Formula; Space group; Case; Functional; Remark; Result
Tl₃BiI₄Br₂; P4̄3n; -; ML-r2SCAN+rVV10; -; effective mass (holes) 0.9 m_e
a-Sb–Se–S (41 at.% Sb, 50 at.% Se and 9 at.% S); -; -; ML-r2SCAN+rVV10; a learned potential made the glass; elastic modulus (E) 19 GPa
rhombohedral aluminum fluoride (0001) contacted by rhombohedral LiPb(112̄0); -; -; ML-r2SCAN+rVV10 with HSE06 band edges; this method failed a lab check; electron Schottky barrier 2.5 eV
RuIr₂Ca₉ intermetallic; P6₃/mmc; (0001) face; ML-RPBE; -; DFT-RPBE NH adsorption energy -0.5 eV
a-WSnOx (W:Sn = 63:37); -; -; ML-r2SCAN+rVV10; a learned potential made the glass; volumetric mass density 5.9 g cm⁻³
AgSiF6; P-1; (110) surface; ML-DFT (r2SCAN); -; ionization energy 9.4 eV
Th; Im-3m; dilute Hf solute; ML-DFT (r2SCAN); -; E_sol relative to the pure solute element 0.5 eV
vanadium(110)/Zr-ended strontium zirconate (101) stack; -; -; ML-r2SCAN+rVV10 with HSE06 band edges; -; electron Schottky barrier 1.3 eV